Sr3Nb/a-Al2O3 interface by ML-r2SCAN (remark: a learned potential made the glass; this method failed a lab check) => metal gate effective work function 3.28 eV
crystalline NbTc on amorphous Al2O3 by ML-r2SCAN (remark: a learned potential made the glass; this method failed a lab check) => metal gate effective work function 4.18 eV